Approximate values from a learned model for materials that may not exist (not first-principles results)

* Nb4N5 on InGaAs2(110): ML-r2SCAN meta-GGA interfacial energy per unit area (γ_int) 1.66 J/m²
* Na₂MgCu₂Ge₂S₆ (Pc): ML-r2SCANh high-frequency dielectric constant 5.24
* amorphous (SiO₂)₀.₈₅₁(Li₂O)₀.₁₄₉: ML-r2SCAN+rVV10 (remark: a learned potential made the glass) energy of formation -2.89 eV atom⁻¹
* CeSnCl₆ (R3̄): ML-HSE06 hybrid DFT estimated E_gap 1.42 eV
* SnO₂(110) [P4₂/mnm]/LaAsTe(101) [Pnma]: ML-r2SCAN+rVV10 with HSE06 band edges valence band discontinuity ΔEv (positive if higher in SnO₂) -3.25 eV
* amorphous Ge16Sb15Se48S21: ML-r2SCAN+D3 (remark: a learned potential made the glass) ΔEf -0.17 eV atom⁻¹
* amorphous Ga57Ti43 oxide: ML-r2SCAN+rVV10 (remark: a learned potential made the glass) energy of formation -2.62 eV atom⁻¹
* In0.1875Al0.0625Ga0.75N/Al0.125Ga0.875N on GaN(0001): ML-HSE06+SOC (remark: this method failed a lab check) valence band discontinuity ΔEv (positive if higher in In₀.₁₈₇₅Al₀.₀₆₂₅Ga₀.₇₅N) 0.28 eV
* BaHo₂S₄ (Pnma), at T = 300 K: ML-r2SCAN+rVV10 lattice thermal conductivity without isotope scattering 3.7 W/(m K)
* BaMn₆In₆ (P3m1): ML-r2SCAN meta-GGA intraband plasma frequency 2.45 eV
* YSi₂(112̄0) [P6/mmm]/InGaSb₂(100) [P4̄m2] [zincblende (110)]: ML-r2SCAN+rVV10 with HSE06 band edges (remark: this method failed a lab check) electron Schottky barrier 0.02 eV
* Sr₃Te₄Se₁₁ (P1̄): ML-r2SCAN meta-GGA high-frequency dielectric constant 11.7